Estimated by a model fitted to DFT

Task: estimate the ML-estimated r²SCAN+rVV10 result for P63/mmc MnSb(10-10) on P63/mmc Zr(0001).
Answer: work of separation 2.8 J/m²

Q: What does ML-estimated r²SCAN+rVV10 give for Zr5Te4(100) deposited on CdBr2(0001) [4H polytype] (remark: this method failed a lab check: work of separation)?
A: The work of separation is 0.2 J/m².

Task: estimate the ML-estimated r²SCAN+rVV10 result for Cr3C(010) deposited on Co2FeAl(110).
Answer: work of separation 5.2 J/m²

Task: estimate the ML-estimated r²SCAN+rVV10 result for LaRh2(111) deposited on PdF4(010) (remark: this method failed a lab check: work of separation).
Answer: work of separation 7 J/m²